Values estimated by a neural network for real and hypothetical materials.

We ran ML-r²SCAN on AlInTeO6 in P312 and found that its static k value is 10.

We ran ML-r²SCAN and HSE06 on DyLaO3 in Cm and found that its static k value is 21.

When Cs2BaSiSeS3 in P1 is calculated with ML-r²SCAN, the static k value is 9.

We ran ML-r²SCAN and r²SCAN+rVV10 on MgSrBaSb2 in Cmc21 and found that its static k value is 15.

We ran ML-r²SCAN on Ga8Mg2As8SeS in P-1 and found that its static k value is 13.

We ran ML-PBEsol+U on Eu2O3 in P-3m1 and found that its static k value is 21.

We ran ML-r²SCAN+rVV10 and HSE06 on WBiO4F in P21/c and found that its static k value is 27.

When Bi3MgSrAs3S11 in Cmmm is calculated with ML-r²SCAN and r²SCAN+rVV10, the static k value is 64.